Properties predicted by machine learning for possibly hypothetical materials

Within ML-r2SCAN meta-GGA, Y₄ON₃ [R3̄c] is found to have a bulk modulus of 167 GPa.